| Compound | Symmetry | Method | Result |
|---|---|---|---|
| Sn7Ge3 | P-3 | ML-r2SCAN | mean linear thermal expansion at 300 K 8 ppm/K |
| Sb2InTe | Cmcm, #63 | ML-r²SCAN+rVV10, quasi-harmonic to first order | mean linear thermal expansion at 300 K by r2SCAN 16 10⁻⁶/K |
| Ti6Hf9Ge4B12 | P2_1, #4 | ML-r2SCAN | mean linear thermal expansion at 300 K 7 ppm/K |
| Ru4GeSi3 | R3 | ML-r²SCAN, quasi-harmonic to first order | mean linear thermal expansion at 300 K by r2SCAN 6 10⁻⁶/K |